Machine-learning estimates for materials that may not exist.

| compound | symmetry | functional | electron effective mass [m_e] |
|---|---|---|---|
| Cd5OSe4 | I-4m2, #119 | ML-r²SCAN | 0.104 |
| Y2BiInS6 | P21/m | ML-r2SCAN+rVV10 | 0.79 |
| Hf9InO21Ta | P-1, #2 | ML-r²SCAN | 4.1 |
| ClHOZn | P63mc, #186 | ML-r2SCAN+rVV10 | 0.36 |
| K3N2O8Rb3 | Pbcn, #60 | ML-r²SCAN | 0.59 |
| BiCrFO4 | C2/m, #12 | ML-r²SCAN | 2.56 |
| Br4CdNa2 | Cmmm, #65 | ML-r2SCAN+rVV10 | 0.38 |
| Y4NbZn2N2O8 | P21 | ML-r²SCAN | 6.3 |
| SrB3O4(OH)3 | P21/c | ML-r²SCAN | 0.56 |
| Li3AgSn2Hg2Te8 | I-42m | ML-r2SCAN+rVV10 | 0.158 |
| RhS4Ta | I41md, #109 | ML-r²SCAN | 0.86 |
| BiPuRb2Se4 | P2/m, #10 | ML-r2SCAN+rVV10 | 10.7 |
| C12H14AgN7O3 | C2/c, #15 | ML-r²SCAN | 6.5 |
| EuAlH5 | P212121 | ML-r2SCAN+rVV10 | 0.79 |
| GaLi3O4Rb2 | Ibam, #72 | ML-r²SCAN | 0.44 |
| Cs2TcF6 | P-3m1 | ML-r²SCAN | 38 |
| Dy2MnNiO6 | P21/c, #14 | ML-r2SCAN+U | 2.23 |
| Cu3O(BO3)F | P21/c | ML-r²SCAN | 11.5 |
| RbZnAs | P-6m2 | ML-r2SCAN+rVV10 | 0.104 |
| FrGdO2 | P3m1, #156 | ML-r²SCAN | 0.44 |
| Ge3MgO7 | P-1, #2 | ML-r²SCAN | 0.32 |
| Ag2F8Mg | P21/c, #14 | ML-r²SCAN | 3.0 |
| Sr15Nb5As9P6O5 | F-43m | ML-r2SCAN+rVV10 | 1.39 |
| K3W(OH)S3·H2O | P-1, #2 | ML-r²SCAN | 3.1 |